Machine-learning estimates, not calculations

Formula, Space group, Case, Method, Result
wurtzite GaN, P63mc, B_Ga substitution next to lutetium in place of one gallium atom, estimated HSE06, equilibrium binding energy at the conduction band's bottom 0.3 eV
α-Al2O3, -, Li on Al's site next to a vacancy of Al, ML-estimated HSE06, binding energy (positive if they attract) (Li_Al(0) + v_Al(0) → Li_Al–v_Al(0)) 1.45 eV
c-Si, -, nearest-neighbour configuration of substitutional In on the Si site and the Pd_Si substitutional defect, ML-predicted HSE06, binding energy for E_F pinned at the conduction band's bottom 0.3 eV
4H-SiC, -, complex of boron at a carbon site and a nitrogen atom at an interstitial site, ML-HSE06, binding energy (positive if they attract) (B_C(-1) + N_i(-1) → B_C–N_i(-2)) -0.34 eV
bixbyite In2O3, Ia-3, nearest-neighbor pair of a Na atom at an interstitial site and Zr at an In site, ML-predicted HSE06, energy released by the reaction Zr_In(+1) + Na_i(+1) → Zr_In–Na_i(+2) -0.33 eV
wurtzite AlN, P63mc, single Ni interstitial and a vacancy on the N sublattice on neighbouring sites, ML-estimated HSE06, binding energy of the complex formed via v_N(+1) + Ni_i(+1) → v_N–Ni_i(+2) 0.4 eV
wurtzite ZnO, P63mc, F on O's site next to Ti on Zn's site, ML-estimated HSE06, Fermi-level-dependent binding energy at the valence band's top -1.22 eV
CuAu-I ordered InGaAs2, -, "nearest-neighbour configuration of a single Ca atom replacing In and one W atom in place of a host Ga atom, an ordered alloy", ML-HSE06, defect-pair binding energy for Ca_In(-1) + W_Ga(+1) → Ca_In–W_Ga(0) 0.29 eV
bulk 2H-MoS2, -, K at a site normally held by Mo adjacent to F on the S sublattice, ML-predicted HSE06, binding energy for all-neutral constituents 2.59 eV
zinc-blende InP, -, Cl on P's site next to interstitial Be, ML-predicted HSE06, binding energy (positive if they attract) (Cl_P(+2) + Be_i(+2) → Cl_P–Be_i(+4)) -1.44 eV
cubic Sc2O3, -, single Se atom replacing O and C on the O sublattice on neighbouring sites, ML-HSE06, neutral-state association energy 1.26 eV
beta-Ga2O3, C2/m, N on O's site next to interstitial Ni, ML-HSE06, binding energy associated with N_O(0) + Ni_i(+2) → N_O–Ni_i(+2) 0.25 eV
germanium, -, nearest-neighbour configuration of an extra Li atom between lattice sites and substitutional Pd on the Ge site, surrogate HSE06, binding energy of the neutral pair 0.88 eV
cubic Y2O3, Ia-3, single Na interstitial in the first coordination shell of F occupying one O site, estimated HSE06, fixed-charge binding energy for F_O(+1) + Na_i(+1) → F_O–Na_i(+2) -0.27 eV
hexagonal La2O3, -, single Ca atom replacing La as a nearest neighbour of the Si_La substitutional defect, ML-predicted HSE06, binding energy (positive if they attract) (Ca_La(-1) + Si_La(+1) → Ca_La–Si_La(0)) 0.29 eV
rutile GeO2, -, Li_i-N_i pair, ML-predicted HSE06, E_B (neutral) 2.35 eV